Surrogate-model predictions

surrogate r2SCAN+rVV10 gives ZrSi2 (021) [Cmcm]/FeAl6 (001) [Cmcm] a work of separation (WoS) of 2.6 J m⁻².

surrogate r2SCAN+rVV10 predicts that Pm (0001) [P63/mmc]/Pd (111) [Fm-3m] has a work of separation (WoS) of 4.4 J m⁻².

surrogate r2SCAN+rVV10 predicts that V3S (110) [I-42m]/Ca3PN (100) [Pm-3m] (remark: this method failed a lab check: work of separation) has a work of separation (WoS) of 1.8 J m⁻².

surrogate r2SCAN+rVV10 gives the K (110)/B-terminated aluminium diboride-type AlB2 (0001) interface (remark: this method has passed no lab check, and failed one on pairs that react) an interfacial cleavage energy of 1.5 J m⁻².

surrogate r2SCAN+rVV10 predicts that Fm-3m ScS(100) on P-3m1 Er2O2Se(01-11) (remark: this method failed a lab check: work of separation) has a work of separation (WoS) of 1.3 J m⁻².

surrogate r2SCAN+rVV10 gives BeS (110) [F-43m]/MgPdF6 (01-12) [R-3] a work of separation (WoS) of 0.8 J m⁻².

surrogate r2SCAN+rVV10 gives Pd13Te3 (100) [Fd-3m]/InBr (010) [Cmcm] (remark: this method failed a lab check: work of separation) a work of separation (WoS) of 1.4 J m⁻².

surrogate r2SCAN+rVV10 predicts that SrMg2Sb2 (0001) [P-3m1]/RbErS2 (0001) [R-3m] has a work of separation (WoS) of 0.2 J m⁻².

surrogate r2SCAN+rVV10 gives C (0001) [P63/mmc]/WSi2 (101) [I4/mmm] a work of separation (WoS) of 0.4 J m⁻².

surrogate r2SCAN+rVV10 gives the Re (0001)/zircon-type YPO4 (100) interface (remark: this method failed a lab check: a work of adhesion's change between two substrates) an interfacial cleavage energy of 0.9 J m⁻².

surrogate r2SCAN+rVV10 predicts that I-42m V3S(101) on P6/mmm SrPd5(11-21) has a work of separation (WoS) of 3.7 J m⁻².

surrogate r2SCAN+rVV10 gives Nb2GaC (0001) [P63/mmc]/Re (10-10) [P63/mmc] a work of separation (WoS) of 5.3 J m⁻².

surrogate r2SCAN+rVV10 gives CuGaSe2 (110) [I-42d]/ZrMo2O8 (001) [C2/c] a work of separation (WoS) of 0.6 J m⁻².

surrogate r2SCAN+rVV10 predicts that TbMg (100) [Pm-3m]/CoSn (10-10) [P6/mmm] has a work of separation (WoS) of 3.1 J m⁻².

surrogate r2SCAN+rVV10 gives Ibam V6Si5(011) on Im-3m Na(110) a work of separation (WoS) of 1.2 J m⁻².

surrogate r2SCAN+rVV10 predicts that ScB2 (11-20) [P6/mmm]/Mo2B (101) [I4/mcm] has a work of separation (WoS) of 4.5 J m⁻².

surrogate r2SCAN+rVV10 gives TiSi (001) [Pnma]/FePd (001) [P4/mmm] a work of separation (WoS) of 3.9 J m⁻².

surrogate r2SCAN+rVV10 gives TiSe2 (0001) [P-3m1]/AlN (0001)A [P63mc] (remark: this method failed a lab check: work of separation) a work of separation (WoS) of 1.1 J m⁻².

surrogate r2SCAN+rVV10 predicts that P-3m1 MgCl2(0001) on R-3m RbLuSe2(0001) has a work of separation (WoS) of 0.2 J m⁻².

surrogate r2SCAN+rVV10 gives ZrGeTe4 (010) [Cmc21]/Mg2Si (110) [Fm-3m] a work of separation (WoS) of 0.5 J m⁻².

surrogate r2SCAN+rVV10 gives Nb (111) [Im-3m]/AlAs (110) [F-43m] (remark: this method failed a lab check: work of separation) a work of separation (WoS) of 3 J m⁻².

surrogate r2SCAN+rVV10 predicts that Fm-3m Al(100) on F-43m CdSe(100) (remark: this method failed a lab check: work of separation) has a work of separation (WoS) of 0.7 J m⁻².

surrogate r2SCAN+rVV10 gives WC (10-10) [P-6m2]/SiGe (110) [F-43m] (remark: this method failed a lab check: work of separation) a work of separation (WoS) of 2.9 J m⁻².

surrogate r2SCAN+rVV10 predicts that TaC (100) [Fm-3m]/Y3Al5O12 (100) [Ia-3d] (remark: this method failed a lab check: work of separation) has a work of separation (WoS) of 1.1 J m⁻².

surrogate r2SCAN+rVV10 gives P4/mbm YB4(001) on P4/mmm CoPt(001) a work of separation (WoS) of 5.2 J m⁻².

surrogate r2SCAN+rVV10 predicts that GaN (11-20) [P63mc]/Ga2AsP (100) [P-4m2] [zincblende (110)] has a work of separation (WoS) of 1.4 J m⁻².

surrogate r2SCAN+rVV10 gives Li3Sb (110) [Fm-3m]/SrNb2O6 (010) [P21/c] a work of separation (WoS) of 1.1 J m⁻².

surrogate r2SCAN+rVV10 predicts that Ti9Se2 (010) [Pbam]/Zr9S2 (001) [I41/amd] has a work of separation (WoS) of 2.8 J m⁻².

surrogate r2SCAN+rVV10 predicts that Na2O (110) [Fm-3m]/TiPtSn (110) [F-43m] has a work of separation (WoS) of 1.7 J m⁻².

surrogate r2SCAN+rVV10 predicts that Cmcm SrSn(010) on P63/mmc MnTe(10-12) (remark: this method failed a lab check: work of separation) has a work of separation (WoS) of 0.8 J m⁻².

surrogate r2SCAN+rVV10 gives TiAl3 (001) [I4/mmm]/PbI2 (0001) [P63mc] (remark: this method failed a lab check: work of separation) a work of separation (WoS) of 0.8 J m⁻².

surrogate r2SCAN+rVV10 predicts that La2Pd2O5 (110) [P42/m]/PrAlO3 (0001) [R-3c] has a work of separation (WoS) of 1.8 J m⁻².